monolayer WSi2N4 on V(110); ML-r²SCAN+rVV10 with HSE06 band edges (remark: this method failed a lab check); Schottky barrier to the conduction band: 0.46 eV
MoSi2(110) contact to 1L ZrNCl; ML-r²SCAN+rVV10 with HSE06 band edges (remark: this method failed a lab check); Schottky barrier to the conduction band: 0.11 eV
CoSi2(110) contact to 1L SnSe; ML-r²SCAN+rVV10 with HSE06 band edges (remark: this method failed a lab check); Schottky barrier to the conduction band: 0.90 eV
monolayer α-In2Se3 (tetrahedral In down) on Ru(0001); ML-r²SCAN+rVV10 with HSE06 band edges (remark: this method failed a lab check); Schottky barrier to the conduction band: 0.15 eV